Machine-learning estimates for materials that may not exist (not simulated directly).

According to ML-r²SCAN+rVV10, SeTe3Ti2 in Pm has a modulus of elasticity in shear of 20 GPa.